Surrogate-model predictions

monoclinic ZrO2 (P21/c), Re on Zr's site next to interstitial vanadium (V, which isn't a vacancy) by ML-predicted HSE06 (remark: shallow levels aren't counted) => (−2/−3) charge transition level above the VBM 5.02 eV
GaN, Hf-K pair (Hf_Ga–K_Ga) by ML-predicted HSE06 (remark: shallow levels aren't counted) => (+1/0) charge transition level above the VBM 0.75 eV
α-quartz O2Si, H-Li pair (H_i–Li_i) by estimated HSE06 (remark: shallow levels aren't counted) => (+2/0) charge transition level above the VBM 3.59 eV
wurtzite AlN (P63mc), Ge on Al's site next to N on Al's site by estimated HSE06 (remark: shallow levels aren't counted) => (−1/−2) charge transition level above the VBM 4.2 eV
monoclinic HfO2, Be-In pair (Be_Hf–In_Hf) by surrogate HSE06 (remark: shallow levels aren't counted) => (+1/0) charge transition level above the VBM 0.64 eV
corundum (Al2O3), As-Sn pair (As_O–Sn_Al) by ML-estimated HSE06 (remark: shallow levels aren't counted) => (+2/+1) charge transition level above the VBM 2.11 eV
β-N4Si3 (#176), La-O pair (La_Si–O_N) by ML-predicted HSE06 (remark: shallow levels aren't counted) => (+1/0) charge transition level above the VBM 0.48 eV
Si, Ba-Zn pair (Ba_Si–Zn_Si) by ML-HSE06 (remark: shallow levels aren't counted) => (0/−1) charge transition level above the VBM 0.91 eV
hexagonal La2O3, C-Fe pair (C_O–Fe_La) by ML-estimated HSE06 (remark: shallow levels aren't counted) => (−4/−5) charge transition level above the VBM 5.28 eV
monoclinic HfO4Zr (#7), Na-H pair (Na_Hf–H_i), ordered arrangement of the alloy atoms by ML-HSE06 (remark: shallow levels aren't counted) => (0/−2) charge transition level above the VBM 1.37 eV
beta-CSi, B-H pair (B_C–H_Si) by estimated HSE06 (remark: shallow levels aren't counted) => (+1/0) charge transition level above the VBM 0.22 eV
Ge, Re-H pair (Re_Ge–H_i) by estimated HSE06 (remark: shallow levels aren't counted) => (+2/+1) charge transition level above the VBM 0.23 eV
hexagonal BN, Mn-Si pair (Mn_B–Si_B) by ML-predicted HSE06 (remark: shallow levels aren't counted) => (0/−1) charge transition level above the VBM 4.1 eV